orthorhombic YGe (001) contact to tetragonal ZnSnP$_2$ (110) | ML-r²SCAN+rVV10 with HSE06 band edges (remark: this method failed a lab check) | Φ$_{Bn}$ 0.9 eV
Os [P63/mmc], dilute Pt solute | ML-DFT-r2SCAN | solution energy relative to the elemental solute 0.6 eV